# Estimates from a network trained on simulations (not calculations)

When the (0 0 1) surface plane of HfSc (P4/nmm) is calculated with ML-r²SCAN+D4, the work function is 3.22 eV.
We ran ML-r²SCAN+rVV10 on single-layer arsenene on a Tl(0001) electrode and found that its work per unit area to rigidly separate the interface is 0.48 J m-2.